Estimated by a model fitted to DFT

Q: What does ML-estimated HSE06 give for Cr on the Si site beside As substituting for Si in silicon?
A: The binding energy of the neutral pair is 0.47 eV.

Task: estimate the surrogate r2SCAN result for the N interstitial [+1] in SnO (tetragonal).
Answer: migration barrier 1.2 eV

Task: estimate the ML-estimated HSE06 result for the 1NN complex of a single Mg atom replacing Ga with Ga substituting for As in cubic GaAs.
Answer: charge-neutral pair binding energy 0.9 eV

Q: What does ML-estimated HSE06 give for a C_O substitution paired with Sr on the Hf site in HfZrO4 (Pc) (an ordered alloy) (remark: shallow levels aren't counted)?
A: The ε(-2/-4) above the valence band maximum is 3.9 eV.

Q: What does estimated HSE06 give for a nearest-neighbor pair of a W atom occupying a Hf site and a Li atom occupying a Hf site in baddeleyite-type HfO2?
A: The binding energy (positive if they attract) (Li_Hf(-3) + W_Hf(+1) → Li_Hf–W_Hf(-2)) is 0.99 eV.

Task: estimate the ML-predicted HSE06 result for a complex of As on the Al site and W in place of one Al atom in theta-Al2O3 (remark: shallow levels aren't counted).
Answer: thermodynamic charge transition level (+4/+3) from the valence band 1.89 eV

Q: What does estimated HSE06 give for B on the Ge site paired with Mn replacing a Ge atom in rutile GeO2 (P42/mnm)?
A: The binding energy associated with B_Ge(-1) + Mn_Ge(+1) → B_Ge–Mn_Ge(0) is 0.88 eV.

Task: estimate the ML-HSE06 result for the C_O-Te_O pair in alpha-quartz SiO2 (P3221).
Answer: complex binding energy, C_O(0) + Te_O(+1) → C_O–Te_O(+1) 2.78 eV

Q: What does ML-HSE06 give for zinc on the gallium site beside cadmium at a gallium site in wurtzite GaN?
A: The binding energy (positive if they attract) (Cd_Ga(0) + Zn_Ga(-1) → Cd_Ga–Zn_Ga(-1)) is 0.26 eV.

Q: What does estimated r2SCAN give for interstitially diffusing In in charge state +1 in LaAlO3 (R-3c) (rhombohedral)?
A: The migration enthalpy is 1.09 eV.

Q: What does ML-estimated HSE06 give for Cl on N's site next to Hf on Al's site in wurtzite AlN (P63mc)?
A: The binding energy of the complex formed via Cl_N(0) + Hf_Al(+1) → Cl_N–Hf_Al(+1) is 1.27 eV.

Q: What does estimated HSE06 give for substitutional Ca on the Ga sublattice next to a Si_Ga substitution in β-Ga2O3?
A: The binding energy for Ca_Ga(-1) + Si_Ga(+1) → Ca_Ga–Si_Ga(0) is 0.56 eV.

Q: What does surrogate HSE06 give for the interstitial Pt atom [+2] in cuprite Cu2O?
A: The kinetic barrier to long-range diffusion is 1.06 eV.

Q: What does ML-predicted HSE06 give for the 1NN complex of In occupying one Zn site with substitutional Nb on the Zn site in crystalline InGaZnO4, with Ga and Zn ordered in rows?
A: The binding energy when E_F lies at the conduction band's bottom is -0.23 eV.

Q: What does ML-predicted HSE06 give for a complex of F at a site normally held by O and the La-on-Zr substitution at nearest-neighbour separation in zircon-type ZrSiO4?
A: The binding energy (positive if they attract) (F_O(+1) + La_Zr(0) → F_O–La_Zr(+1)) is 0.36 eV.

Q: What does ML-estimated HSE06 give for a nearest-neighbor pair of a Mn_i interstitial and phosphorus in place of one silicon atom in β-Si3N4?
A: The energy lowering upon pairing, P_Si(0) + Mn_i(0) → P_Si–Mn_i(0) is 2.36 eV.

Q: What does ML-HSE06 give for substitutional As on the Si sublattice next to a Be_C substitution in 4H-SiC?
A: The defect-pair binding energy for As_Si(+1) + Be_C(-1) → As_Si–Be_C(0) is 1.52 eV.

Task: estimate the ML-predicted HSE06 result for a complex of C at an O site and Si in place of one Be atom in wurtzite BeO.
Answer: binding energy with the Fermi level at the valence band's top -3.51 eV

Task: estimate the estimated HSE06 result for the Li_Zr-N_O pair in monoclinic ZrO2 (remark: shallow levels aren't counted).
Answer: ε(0/-1) above the valence band maximum 2.65 eV

Task: estimate the ML-estimated HSE06 result for a complex of cadmium replacing a calcium atom and molybdenum replacing a calcium atom in CaF2 (Fm-3m) (remark: shallow levels aren't counted).
Answer: transition level for -2/-3 relative to the VBM 9.03 eV

Q: What does ML-predicted HSE06 give for Ge at a site normally held by Y with Be at an interstitial site as its nearest neighbour in cubic Y2O3?
A: The binding energy (positive if they attract) (Ge_Y(-1) + Be_i(+2) → Ge_Y–Be_i(+1)) is 1.64 eV.

Q: What does ML-HSE06 give for silver on the zinc site paired with antimony in place of one zinc atom in wurtzite ZnO?
A: The reaction energy gain for Ag_Zn(-1) + Sb_Zn(+2) → Ag_Zn–Sb_Zn(+1) is 1.09 eV.

Q: What does ML-predicted HSE06 give for a complex of a Zn atom occupying a C site and a H atom at an interstitial site in C (Fd-3m) (remark: shallow levels aren't counted)?
A: The 0/-1 thermodynamic level (from VBM) is 1.52 eV.

Task: estimate the ML-predicted HSE06 result for C at an interstitial site with Si at a site normally held by In as its nearest neighbour in zinc-blende InP (remark: shallow levels aren't counted).
Answer: energy of the +3/+1 transition above the valence band top 0.14 eV